Machine-learning estimates, not calculations

orthorhombic Cu3Sn(021) with an orthorhombic FeB(001) overlayer by surrogate r²SCAN+rVV10 → work of separation (WoS) 2.45 J m⁻²
tetragonal CuMnAs(100) with a tetragonal MoO2(100) overlayer by surrogate r²SCAN+rVV10 → work of separation (WoS) 1.3 J m⁻²
tetragonal MgF2(101) with an orthorhombic RuB2(100) overlayer by surrogate r²SCAN+rVV10 (remark: this method failed a lab check: work of separation) → work of separation (WoS) 0.74 J m⁻²
hexagonal NbN(10-10) with an orthorhombic ScGe2(021) overlayer by surrogate r²SCAN+rVV10 → work of separation (WoS) 1.64 J m⁻²
tetragonal SnO2(100) with a TaN(10-10) [P-6m2] overlayer by surrogate r²SCAN+rVV10 (remark: this method failed a lab check: work of separation) → work of separation (WoS) 0.88 J m⁻²
rhombohedral Y2C(10-14) with a hexagonal Hf5Si3(10-10) overlayer by surrogate r²SCAN+rVV10 → work of separation (WoS) 2.42 J m⁻²
hexagonal SrPd5(0001) with a rhombohedral B13C2(0001) overlayer by surrogate r²SCAN+rVV10 → work of separation (WoS) 4.48 J m⁻²
cubic LuRh2(100) with a cubic LuMg(100) overlayer by surrogate r²SCAN+rVV10 → work of separation (WoS) 4.34 J m⁻²
interface between Zn(0001) and N-terminated ε-Fe2N-type Ta2N(0001) by surrogate r²SCAN+rVV10 (remark: this method has passed no lab check, and failed one on pairs that react) → interfacial cleavage energy 1.05 J m⁻²
InSe(0001) [P-6m2] with a cubic YMg(111) overlayer by surrogate r²SCAN+rVV10 (remark: this method failed a lab check: work of separation) → work of separation (WoS) 2.25 J m⁻²
trigonal CaMg2Bi2(0001) with a cubic PbTiO3(100) overlayer by surrogate r²SCAN+rVV10 → work of separation (WoS) 1.34 J m⁻²
Fm-3m PbSe(100) on P-4m2 CdZnTe2(112) [zincblende (110)] by surrogate r²SCAN+rVV10 → work of separation (WoS) 0.3 J m⁻²